# Surrogate-model predictions for known or invented materials

ML-r²SCAN+rVV10 run on Ba2 Na1 S4 Si1 Sr2 (space group P2) finished: maximum phonon wavenumber = 408 cm-1
ML-r²SCAN+rVV10 run on Be5 Cd1 F24 K9 Na3 (space group R3) finished: maximum phonon wavenumber = 921 cm-1
ML-DFT (r2SCAN) run on O5 Pd3 (space group P63/mcm) finished: maximum phonon wavenumber = 663 cm-1
ML-DFT (r2SCAN) run on Ca1 O5 Sr2 Ti1 (space group Immm) finished: maximum phonon wavenumber = 773 cm-1
ML-DFT (r2SCAN) run on Mg1 O4 Se1 (space group Cmce) finished: maximum phonon wavenumber = 992 cm-1
ML-r²SCAN+rVV10 run on Al1 H6 Li3 (space group R-3) finished: maximum phonon wavenumber = 1646 cm-1
ML-DFT (r2SCAN) run on In1 Na5 Se4 (space group Pbca) finished: maximum phonon wavenumber = 247 cm-1
ML-r²SCAN+U run on B2 Mo3 O14 Sr1 (space group P21/m) finished: maximum phonon wavenumber = 1375 cm-1
ML-r²SCAN+U run on Rh5 Sr1 Zn1 (space group C2/c) finished: maximum phonon wavenumber = 257 cm-1
ML-DFT (r2SCAN) run on In1 Se3 Y1 (space group Pnma) finished: maximum phonon wavenumber = 240 cm-1
ML-r²SCAN+rVV10 run on Ba1 In3 Se6 Y2 (space group C2/m) finished: maximum phonon wavenumber = 205 cm-1
ML-DFT (r2SCAN) run on Ca1 O6 Te1 Zn2 (space group R3) finished: maximum phonon wavenumber = 741 cm-1